Surrogate-model predictions

According to estimated r²SCAN+rVV10, the Pd(001)–rhombohedral MoB2-structured MoB2(01−12) interface (remark: this method has passed no lab check, and failed one on pairs that react) has an ideal work of separation of 4.2 J/m2.

At the estimated r²SCAN+rVV10 level, DyCl3(001) covered by tetragonal PbTiO3(100) shows an ideal work of separation of 0.3 J/m2.

At the estimated r²SCAN+rVV10 level, BaAg5(10-10) covered by ZrSi2(001) shows an ideal work of separation of 1.8 J/m2.

At the estimated r²SCAN+rVV10 level, NaInSe2(01-12) covered by Ba2ZrS4(110) shows an ideal work of separation of 0.7 J/m2.

According to estimated r²SCAN+rVV10, I4/mcm Ir3Si(001) on Fd-3m HfMo2(100) has an ideal work of separation of 6.2 J/m2.

According to estimated r²SCAN+rVV10, I41/amd Mo2N(100) on Pm-3m YPd3(100) has an ideal work of separation of 3.8 J/m2.

According to estimated r²SCAN+rVV10, CaCl2(100) covered by Ti4O5(100) (remark: this method failed a lab check: work of separation) has an ideal work of separation of 1.1 J/m2.

At the estimated r²SCAN+rVV10 level, ScF3(110) covered by AgAlO2(10-10) shows an ideal work of separation of 0.7 J/m2.

At the estimated r²SCAN+rVV10 level, Pt2B(0001) covered by Ti3Al(0001) shows an ideal work of separation of 5.4 J/m2.

At the estimated r²SCAN+rVV10 level, Pnnm Pd2B(110) on P6/mmm ScB2(0001) shows an ideal work of separation of 3.4 J/m2.

According to estimated r²SCAN+rVV10, ThTe(110) covered by TaB2(0001) has an ideal work of separation of 3 J/m2.

According to estimated r²SCAN+rVV10, ZrTe(11-20) covered by TaRu(101) has an ideal work of separation of 2.4 J/m2.

According to estimated r²SCAN+rVV10, TlF(100) covered by TiB2(10-11) (remark: this method failed a lab check: work of separation) has an ideal work of separation of 0.6 J/m2.

According to estimated r²SCAN+rVV10, Ba2NF(10-14) covered by Sr3Sn2O7(100) has an ideal work of separation of 1.3 J/m2.

At the estimated r²SCAN+rVV10 level, F-43m GaP(111)A on Fd-3m Ge(111) shows an ideal work of separation of 1.8 J/m2.

At the estimated r²SCAN+rVV10 level, In(001) covered by ScGe2(021) shows an ideal work of separation of 1.4 J/m2.

According to estimated r²SCAN+rVV10, BiOCl(001) covered by cubic CuI(100) has an ideal work of separation of 0.2 J/m2.

According to estimated r²SCAN+rVV10, I41md TaAs(001) on Pm-3n Nb3Au(100) has an ideal work of separation of 4.1 J/m2.

According to estimated r²SCAN+rVV10, Pmmn TaNi3(100) on Pm-3m YbIn(100) has an ideal work of separation of 3 J/m2.

At the estimated r²SCAN+rVV10 level, ScSe(100) covered by rock-salt NbN(100) shows an ideal work of separation of 1.1 J/m2.

At the estimated r²SCAN+rVV10 level, KMgH3(100) covered by Sr2Ru3O10(10-1) (remark: this method failed a lab check: work of separation) shows an ideal work of separation of 1.4 J/m2.

At the estimated r²SCAN+rVV10 level, In(001) covered by LaH2(111) shows an ideal work of separation of 1.4 J/m2.

According to estimated r²SCAN+rVV10, V2O5(001) covered by Mg(0001) (remark: this method failed a lab check: work of separation) has an ideal work of separation of 3.2 J/m2.

According to estimated r²SCAN+rVV10, Pnma PtSi(011) on Pbam PbZrO3(011) (remark: this method failed a lab check: work of separation) has an ideal work of separation of 1.4 J/m2.